orthorhombic PdRb2BrCl3 (Amm2) was studied in ML-r2SCAN+rVV10, where its electron effective mass along c equals 0.8 mₑ. Within ML-r2SCAN meta-GGA, monoclinic Al3AgY6 (P2_1/m) is found to have a resistivity–mean free path product along the worst axis of 54 ×10⁻¹⁶ Ω m². Within ML-r2SCAN meta-GGA, rhombohedral SrTe2SiSb (R32) is found to have a κph,min of 0.32 W/m·K. Within ML-r2SCAN+rVV10, the CaMoO4(001)–Pb(111) interface (remark: this method failed a lab check) is found to have a min(W_sep, 2γ_metal) of 0.32 J/m2. Within ML-r2SCAN meta-GGA, IrCu5Mg2 (P-4m2) is found to have a mean imaginary dielectric constant ε₂ due to interband transitions at wavelengths of 800 to 2500 nm of 46. Within ML-r2SCAN+rVV10, Sn6PS3Se2 (C2/m) is found to have an interband contribution to ε2 at 1 eV of 7. Within ML-r2SCAN meta-GGA, orthorhombic Nd2Si2MoO8 (Pnma) (at 300 K) is found to have a 90% thermal conductivity accumulation frequency of 170 cm-1. trigonal CaI2(0001) on an orthorhombic TiSi(001) substrate was studied in ML-r2SCAN+rVV10, where its shortest interfacial contact distance equals 3.2 Å. Within ML-r2SCAN+U shifted to the HSE06 gap, monoclinic PtULiO5 (C2/c) is found to have a predicted absorption onset relative to the band gap of 0.27 eV. Within ML-r2SCAN meta-GGA, tetragonal InRu5Hf4 (P4/mmm) is found to have a formation enthalpy with spin-orbit coupling of -0.7 eV per atom. Within ML-r2SCAN meta-GGA, tetragonal TaInMg2N4 (I-42m) is found to have a m*_DOS (electrons) of 0.4 mₑ. orthorhombic MgCa2P2 (Cmc2_1) was studied in ML-r2SCAN meta-GGA, where its vibrational contribution to the free energy at 1000 K equals -324 meV/atom. monoclinic Rh5Ni2Ti5Sc4Hf (P2/m) was studied in ML-r2SCAN meta-GGA, where its real part of the dielectric function at 633 nm equals -1. hexagonal Zn3Mg6Ba2 (P-62m) was studied in ML-r2SCAN meta-GGA, where its interband contribution to ε2 at 2 eV equals 9. tetragonal Zn5Si6 (P4/mmm) was studied in ML-r2SCAN meta-GGA, where its Young's modulus equals 95 GPa. trigonal Mo3CrO7 (P3_121) was studied in ML-r2SCAN+U shifted to the HSE06 gap, where its refractive index in the long-wavelength limit equals 2.8. monoclinic IrCoLi4O6 (C2) was studied in ML-r2SCAN+U, where its net spin moment equals 0.00 μB per atom. Within ML-r2SCAN+rVV10, AgScSiS4 (P21) is found to have a predicted V(∂Eg^dir/∂V) of 1.5 eV. In9Si7Ag15Te3Se28 (I-4) was studied in ML-r2SCAN+rVV10, where its universal anisotropy index A^U equals 0.5. Within ML-r2SCAN meta-GGA, a Va_As⁰ center in cubic NbHf7As8 (Fm-3m) is found to have a M_tot(with vacancy) − M_tot(pristine) of 0.00 μB. A F_S center in monoclinic HfS3 (P2_1/m) (in the growth that favours it most) was studied in ML-r2SCAN+rVV10 with HSE06 band edges (remark: further charges may be stable), where its E_form at the VBM (q = +1) equals 0.2 eV. tetragonal Sn(101) on a fcc Au(111) substrate, lattice match 2 was studied in ML-r2SCAN+rVV10, where its shortest interfacial contact distance equals 2.7 Å. cubic MnCu3KSe4 (P-43m) was studied in ML-r2SCAN meta-GGA, where its net spin moment equals 0.33 μB per atom. Within ML-r2SCAN meta-GGA, ScTh4N4 (I4/m) is found to have a r.m.s. Fermi speed of 4.5 ×10⁵ m/s.